{"compound": "tetragonal PbTiO3(210) on a tetragonal Si3Ge(110) [diamond structure (100)] substrate", "method": "ML-r²SCAN+rVV10 with HSE06 band edges", "valence offset (film less substrate) [eV]": -2.04}